(100) cubic SrCu₃Fe₄Br₁₂ surface (Im-3) by ML-r²SCAN → surface energy per unit area 0.14 J/m^2
(001) monoclinic LiMnMoO₄F surface (C2/c) by ML-r²SCAN → surface energy per unit area 0.43 J/m^2
TiNiN (P3m1), (01-12) surface by ML-r²SCAN → surface energy per unit area 1.68 J/m^2
(212) tetragonal Ca₁₂Ta₉Nb₆Sn₃As₂ surface (P4) by ML-r²SCAN → surface energy per unit area 1.04 J/m^2
(22-1) monoclinic Zn₂VCO₂F₆ surface (P2₁) by ML-r²SCAN → surface energy per unit area 0.44 J/m^2
HfZn16Ge15As8P24 (P1), (01-1) surface by ML-r²SCAN → surface energy per unit area 0.87 J/m^2
Na3Li3Tl2Cl12 (C2/m), (110) surface by ML-r²SCAN → surface energy per unit area 0.16 J/m^2
GaMo3N5 (P1), (100) surface by ML-r²SCAN → surface energy per unit area 1.48 J/m^2